Surrogate-model predictions

With ML-HSE06, we obtain for C on O's site next to W on Ge's site in rutile GeO2 in P42/mnm a complex binding energy (isolated defects minus complex) for C_O (q = -1) + W_Ge (q = +2) -> (C_O–W_Ge) (q = +1) of 1.88 eV. Calculations on P on O's site next to interstitial Cu in monoclinic HfO2 in P21/c with surrogate HSE06 yield a complex binding energy (isolated defects minus complex) for P_O (q = -1) + Cuᵢ (q = +1) -> (P_O–Cuᵢ) (q = 0) of 1.14 eV. With ML-HSE06, we obtain for the tungsten-chlorine pair (W_La–Clᵢ) in hexagonal lanthana in P-3m1, trigonal a complex binding energy (isolated defects minus complex) for W_La (q = -3) + Clᵢ (q = -1) -> (W_La–Clᵢ) (q = -4) of 0.63 eV. Calculations on a substitutional F impurity at the O site complexed with a substitutional Mn impurity at the Ce site in fluorite ceria with ML-estimated HSE06 yield a complex binding energy (isolated defects minus complex) for neutral pair from neutral constituents of 2.04 eV.